Machine-learning estimates, not calculations

[surrogate HSE06] polar orthorhombic HfO2, Lu on the Hf sublattice adjacent to O at a site normally held by Hf: binding energy of the complex formed via Lu_Hf(-1) + O_Hf(+2) → Lu_Hf–O_Hf(+1) = 0.84 eV
[ML-predicted HSE06] Sc2O3 (space group Ia-3), interstitial B diffusion, bixbyite, charge -1: migration energy = 2.12 eV
[ML-predicted r2SCAN] LaAlO3, Cr_int [+2], rhombohedral: migration barrier = 1.51 eV
[ML-estimated r2SCAN] ZnSe, Sr on the Zn site paired with a Zn vacancy [-2], zinc-blende: migration barrier = 1.84 eV
[ML-estimated r2SCAN] Si2N2O, -1 state of the interstitial Ag atom, orthorhombic: migration barrier = 0.44 eV
[ML-estimated HSE06] zinc-blende GaP, Ca occupying one Ga site paired with interstitial Be at nearest-neighbour distance: fixed-charge binding energy for Ca_Ga(-1) + Be_i(0) → Ca_Ga–Be_i(-1) = 0.25 eV
[ML-predicted HSE06] zinc-blende SiGe, single C atom replacing Ge with one Lu atom in place of a host Si atom as its nearest neighbour, an ordered alloy: energy released by the reaction C_Ge(0) + Lu_Si(+1) → C_Ge–Lu_Si(+1) = 0.91 eV
[ML-predicted HSE06] 4H-SiC (space group P63mc), Ba substituting for C and F at an interstitial site side by side (remark: shallow levels aren't counted): transition level for +1/0 relative to the VBM = 1.41 eV